| Formula | Symmetry | System | Functional | Remark | Result |
|---|---|---|---|---|---|
| CaF₂(111) (Fm3̄m) on top of PbS(100) (Fm3̄m) | - | - | ML-r²SCAN+rVV10 | this method failed a lab check | work of separation W_sep 0.33 J/m2 |
| SrWO₄(001) (I4₁/a)/InGaAs₂(001) (P4̄m2) [zincblende (100)] interface | - | - | ML-r²SCAN+rVV10 with HSE06 band edges | - | valence band step from the substrate to the film -4.55 eV |
| SiO₂/HfO₂ (amorphous, oxide dipole layer with B/Ge = 75/25) | - | - | ML-r2SCAN | a learned potential made the glass; this method failed a lab check; the HfO2 is largely crystalline | ΔV_th -0.151 V |
| PdGa12 | I4/mmm | (114) surface | ML-RPBE | - | adsorption energy of atomic hydrogen at the GGA-RPBE level 0.34 eV |